# A fitted model's guesses for possibly hypothetical materials

Compound, Theory, Remark, Result
Al0.75Ga0.25As/In0.0625Al0.9375As0.5Sb0.5 on AlAs(001), ML-HSE06 + spin-orbit coupling, this method failed a lab check, band offset CBM(In0.0625Al0.9375As0.5Sb0.5) − CBM(Al0.75Ga0.25As) -0.2 eV
Si0.125Ge0.875/Al0.1875Ga0.8125As0.5P0.375Sb0.125 on Si(001), ML-HSE06 + spin-orbit coupling, this method failed a lab check, band offset CBM(Al0.1875Ga0.8125As0.5P0.375Sb0.125) − CBM(Si0.125Ge0.875) 0.1 eV
"AlP0.25As0.75/Ga0.75Al0.25As heterostructure, strained to GaAs (001)", ML-HSE06 + spin-orbit coupling, this method failed a lab check, band offset CBM(Al0.25Ga0.75As) − CBM(AlAs0.75P0.25) 0.2 eV
"Ga0.875In0.125As/Ga0.75Al0.25As heterostructure, strained to In0.75Al0.25As (001)", ML-HSE06 + spin-orbit coupling, this method failed a lab check, band offset CBM(Al0.25Ga0.75As) − CBM(In0.125Ga0.875As) 0.3 eV
"In0.5Ga0.5As0.875P0.125/Hg0.25Zn0.25Cd0.0625Mg0.4375Se heterostructure, strained to InP (001)", ML-HSE06 + spin-orbit coupling, this method failed a lab check, band offset CBM(Hg0.25Zn0.25Cd0.0625Mg0.4375Se) − CBM(In0.5Ga0.5As0.875P0.125) 0.2 eV
"Hg0.6875Zn0.25Cd0.0625Te/Cd0.5625Hg0.4375Te heterostructure, strained to CdTe (001)", ML-HSE06 + spin-orbit coupling, this method failed a lab check, band offset CBM(Hg0.4375Cd0.5625Te) − CBM(Hg0.6875Zn0.25Cd0.0625Te) 0.2 eV
"Ge0.90625Si0.09375/Ga0.4375In0.5625P heterostructure, strained to GaAs (001)", ML-HSE06 + spin-orbit coupling, this method failed a lab check, band offset CBM(In0.5625Ga0.4375P) − CBM(Si0.09375Ge0.90625) 0.1 eV
"AlSb0.0625As0.9375/Ga0.8125Al0.1875As heterostructure, strained to GaAs (001)", ML-HSE06 + spin-orbit coupling, this method failed a lab check, band offset CBM(Al0.1875Ga0.8125As) − CBM(AlAs0.9375Sb0.0625) 0.1 eV
"Al0.9375In0.0625N/Ga0.1875Al0.8125N heterostructure, strained to Al0.25Ga0.75N (0001)", ML-HSE06 + spin-orbit coupling, this method failed a lab check, band offset CBM(Al0.8125Ga0.1875N) − CBM(In0.0625Al0.9375N) 0.1 eV
"InP/Cd0.75Mg0.25S0.6875Se0.3125 heterostructure, strained to InP (110)", ML-HSE06 + spin-orbit coupling, this method failed a lab check, band offset CBM(Cd0.75Mg0.25S0.6875Se0.3125) − CBM(InP) 0.0 eV
"Ga0.4375Al0.5625N/Al0.9375In0.0625N heterostructure, strained to Al0.625Ga0.375N (0001)", ML-HSE06 + spin-orbit coupling, this method failed a lab check, band offset CBM(In0.0625Al0.9375N) − CBM(Al0.5625Ga0.4375N) 0.3 eV
In0.5Ga0.5As0.5Sb0.5/Al0.1875Ga0.8125Sb on GaSb(001), ML-HSE06 + spin-orbit coupling, this method failed a lab check, band offset CBM(Al0.1875Ga0.8125Sb) − CBM(In0.5Ga0.5As0.5Sb0.5) 0.6 eV